Surrogate-model predictions:

- interface of Ga0.5625In0.4375As with Ga0.4375Al0.5625As (substrate: GaSb(110)): ML-HSE06+SOC (remark: this method failed a lab check) valence band offset (In0.4375Ga0.5625As relative to Al0.5625Ga0.4375As) 0.14 eV